These calculated values have been blurred a little, so none is exact

According to approximate HSE06, the C-on-O substitution as a nearest neighbour of the Si_Ga substitutional defect in beta-Ga2O3 (C2/m) has a pair binding energy (C_O(-2) + Si_Ga(+1) → C_O–Si_Ga(-1)) of 1.2 eV. According to approximate HSE06, Cl on O's site next to interstitial H in monoclinic ZrO2 (P21/c) has a binding energy of the neutral pair of 1.71 eV. At the approximate HSE06 level, the first-neighbour pair formed by substitutional Ga on the Si site and a single B atom replacing Si in α-quartz SiO2 shows a binding energy for E_F pinned at the conduction band's bottom of -1.6 eV. At the approximate HSE06 level, silicon in place of one indium atom paired with silicon in place of one indium atom in In0.5Ga0.5As, with In and Ga in alternate (001) planes (the real alloy is mostly random) shows a stabilization energy of the pair in Si_In(+1) + Si_In(+1) → Si_In–Si_In(+2) of -0.05 eV. According to approximate hybrid DFT (HSE06), Be on Si's site next to vanadium (V, which isn't a vacancy) on Si's site in 4H-SiC (P63mc) has an E_b for (Be_Si-vanadium_Si) (q = 0) from Be_Si (q = -1) + vanadium_Si (q = +1) (energy released on pairing) of 0.46 eV. At the approximate HSE06 level, F on O's site next to F on O's site in rock-salt MgO shows a binding energy (positive if they attract) (F_O(+1) + F_O(+1) → F_O–F_O(+2)) of -0.63 eV. At the approximate HSE06 level, the nearest-neighbour configuration of Mg on the B sublattice and the Al-on-B substitution in h-BN (remark: Al_B–Mg_B(0) has rearranged away from the named sites) shows a binding energy for all-neutral constituents of 1.24 eV. At the approximate HSE06 level, Ge on Si's site next to S on Si's site in Si-I shows a binding energy, neutral complex from neutral partners of 0.04 eV. At the approximate HSE06 level, a nearest-neighbor pair of an aluminum vacancy and beryllium on the aluminum site in zinc-blende AlAs (F-43m) (remark: Be_Al–v_Al can rearrange into a lower defect; v_Al can rearrange into a lower defect) shows a binding energy (positive if they attract) (Be_Al(-1) + v_Al(-2) → Be_Al–v_Al(-3)) of -0.79 eV. According to approximate HSE06, a complex of the S-on-O substitution and the Ca_Hf substitutional defect at nearest-neighbour separation in monoclinic HfO2 (remark: the host may rearrange around Ca_Hf–S_O(+6); Ca_Hf–S_O(+6) may not be converged; the host may rearrange around Ca_Hf(0); S_O(+8) may not be converged) has a pair binding energy for a Fermi level at the host's own trapped hole's level of 1.16 eV. At the approximate HSE06 level, a nearest-neighbor pair of an oxygen vacancy and a vacancy on the oxygen site in HfZrO4 (Pc) (an ordered alloy) shows a complex binding energy, v_O(0) + v_O(+1) → v_O–v_O(+1) of 0.52 eV. At the approximate HSE06 level, C on N's site next to C on Si's site in beta-Si3N4 (P63/m) shows an equilibrium binding energy at the valence band's top of 0.55 eV. According to approximate HSE06, a nearest-neighbor pair of a N atom at an interstitial site and a N interstitial in w-AlN has a binding energy of the pair in charge state -1 of 0.4 eV. At the approximate HSE06 level, a complex of a Hf_In substitution and N replacing an O atom in bixbyite In2O3 shows a stabilization energy of the pair in Hf_In(+1) + N_O(-1) → Hf_In–N_O(0) of 0.28 eV. At the approximate HSE06 level, the H_i-N_i pair in wurtzite GaN shows a binding energy (positive if they attract) (H_i(+1) + N_i(+1) → H_i–N_i(+2)) of -0.11 eV. At the approximate HSE06 level, the N_O substitutional defect paired with one Hf atom in place of a host La atom at nearest-neighbour distance in hexagonal La2O3 (P-3m1) (remark: a level of Hf_La–N_O(-1) may be missing; a level of Hf_La(0) may be missing) shows a binding energy for Hf_La(0) + N_O(-1) → Hf_La–N_O(-1) of 0.72 eV.